Td-MoTe2–1L-Bi2Te3 interface
functional: ML-r²SCAN+rVV10 with HSE06 band edges
remark: this method failed a lab check
n-type barrier height: -0.20 eV

Fe(110)–1L-SnSe interface
functional: ML-r²SCAN+rVV10 with HSE06 band edges
remark: this method failed a lab check
n-type barrier height: 0.76 eV

monolayer MoSe2 on Pb(111)
functional: ML-r²SCAN+rVV10 with HSE06 band edges
remark: this method failed a lab check
n-type barrier height: 0.48 eV

CuZn(110)–1L-TiS3 interface
functional: ML-r²SCAN+rVV10 with HSE06 band edges
remark: this method failed a lab check
n-type barrier height: 0.18 eV

Cu(111)–1L-SnS interface
functional: ML-r²SCAN+rVV10 with HSE06 band edges
remark: this method failed a lab check
n-type barrier height: 0.90 eV

Fe(110)–1L-GaS interface
functional: ML-r²SCAN+rVV10 with HSE06 band edges
remark: this method failed a lab check
n-type barrier height: 0.74 eV

Ni(111)–1L-GeS interface
functional: ML-r²SCAN+rVV10 with HSE06 band edges
remark: this method failed a lab check
n-type barrier height: 0.93 eV

NiAl(110)–1L-ZrSe3 interface
functional: ML-r²SCAN+rVV10 with HSE06 band edges
remark: this method failed a lab check
n-type barrier height: 0.23 eV

RuAl(110)–1L-WSe2 interface
functional: ML-r²SCAN+rVV10 with HSE06 band edges
remark: this method failed a lab check
n-type barrier height: 0.86 eV

TiN(110)–1L-GaS interface
functional: ML-r²SCAN+rVV10 with HSE06 band edges
remark: this method failed a lab check
n-type barrier height: 0.87 eV

Ru(10-10)–1L-WSSe (S side down) interface
functional: ML-r²SCAN+rVV10 with HSE06 band edges
remark: this method failed a lab check
n-type barrier height: 0.71 eV

Ir(100)–1L-SnS interface
functional: ML-r²SCAN+rVV10 with HSE06 band edges
remark: this method failed a lab check
n-type barrier height: 0.80 eV